# Learned estimates of DFT results for possibly hypothetical materials (not calculations)

Calculations on LaCu₂Zn in R-3m, no. 166 with ML-DFT (r2SCAN) yield a compression modulus of 76 GPa.
With ML-r2SCAN+rVV10, we obtain for RbTaO3 in P21/m a compression modulus of 57 GPa.
Calculations on CuSn₂Bi₃ in Cc, no. 9 with ML-DFT (r2SCAN) yield a compression modulus of 42.7 GPa.
With ML-DFT (r2SCAN), we obtain for K₂UTiO₆ in P4₂/m, no. 84 a compression modulus of 81 GPa.
Calculations on Ga₄Ni₃Pt₈ in I4/mmm, no. 139 with ML-DFT (PBEsol) yield a compression modulus of 232 GPa.
Calculations on Mg3Al4Hg3Se12 in R3 with ML-r2SCAN+rVV10 yield a compression modulus of 41.9 GPa.
With ML-DFT (r2SCAN), we obtain for Co₃Rh₂Pd₂As₄ in P-3m1, no. 164 a compression modulus of 169 GPa.
Calculations on La9Hf4Au2CN4 in Cm with ML-DFT (r2SCAN) yield a compression modulus of 76 GPa.
With ML-DFT (r2SCAN), we obtain for Ca₆Ti₃Sc₅N₁₄ in P2/m, no. 10 a compression modulus of 151 GPa.
Calculations on YZr6N9 in R-3 with ML-DFT (PBEsol) yield a compression modulus of 182 GPa.
With ML-DFT (r2SCAN), we obtain for La₁₀Mg₁₆CuPd₆ in Im-3m, no. 229 a compression modulus of 47.4 GPa.
With ML-DFT (r2SCAN), we obtain for SrNdCrRuO₆ in Cm, no. 8 a compression modulus of 185 GPa.
With ML-DFT (r2SCAN), we obtain for ordered Cd₁.₅Hg₀.₅Al in P-6m2, no. 187 a compression modulus of 59 GPa.
With ML-DFT (r2SCAN), we obtain for Cu5PdSbGe2 in I4mm a compression modulus of 118 GPa.
Calculations on ordered Mg₁.₅Zn₁.₅CrN₄ in P2₁, no. 4 with ML-DFT (r2SCAN) yield a compression modulus of 148 GPa.
Calculations on ordered ZnIn₁.₅Ga₀.₅SnP₄ in I-4, no. 82 with ML-DFT (r2SCAN) yield a compression modulus of 73 GPa.
With ML-DFT (r2SCAN), we obtain for Ba6Ta2Al6Pd17 in R-3m a compression modulus of 77 GPa.
With ML-DFT (r2SCAN), we obtain for InGe₃N₃ in R-3, no. 148 a compression modulus of 80 GPa.
Calculations on ZrSnGeS4 in Pnma with ML-r2SCAN+rVV10 yield a compression modulus of 36.7 GPa.
With ML-r2SCAN+rVV10, we obtain for Ba₂AlTe₄ in P2₁/m, no. 11 a compression modulus of 30.8 GPa.
With ML-DFT (r2SCAN), we obtain for Ba₄Sr₂Pd in C2/m, no. 12 a compression modulus of 10.5 GPa.
Calculations on TeCaRhO6 in P312 with ML-r2SCAN+U yield a compression modulus of 116 GPa.
With ML-DFT (r2SCAN), we obtain for Pt₅Ga₃ in I4/mcm, no. 140 a compression modulus of 205 GPa.
With ML-DFT (r2SCAN), we obtain for NiAl₃Ge₃ in Cmcm, no. 63 a compression modulus of 94 GPa.